| Compound | Space group | Method | Remark | Result |
|---|---|---|---|---|
| PZT 50/50 | Cm | an ML model of a calculation of effective masses (r2SCAN on HSE06's structure, without spin-orbit coupling) | - | mean hole mass 0.66 mₑ |
| Mg2Pt5Sb(100) | Pbam | ML-DFT (r2SCAN) | - | work function 4.52 eV |
| a-(La2O3)0.31(SiO2)0.621(Y2O3)0.034(Ta2O5)0.034 | - | an ML model of a learned potential | - | density 4.79 g/cm³ |
| Zn0.625Cd0.375S0.125Se0.875/In0.4375Al0.5625As0.1875Sb0.8125, strained to In0.28Al0.72As (001) | - | ML-HSE06 + SOC | this method failed a lab check | electron barrier from the first layer into the second 0.52 eV |
| SrMgTe2 | Pnma | ML-hybrid DFT (HSE06) | - | estimated band gap 2.17 eV |
| Sm2C2Te | C2/c | ML-DFT (r2SCAN) | - | shear modulus 35.0 GPa |
| Cu2HgSiSe2S2 | Pmn21 | ML-DFT (r2SCAN) | without LO-TO splitting | top optical phonon 485 cm-1 |
| GaPt(101) | P4/mmm | ML-DFT (r2SCAN) | - | adsorption energy of O by r2SCAN 0.65 eV |